Estimated by a model fitted to DFT

Crystal & Theory & Interfacial work of separation [J m⁻²] \\
\hline
cubic TbHg(100)/fcc Al(100) & estimated r2SCAN+rVV10 & 2.29 \\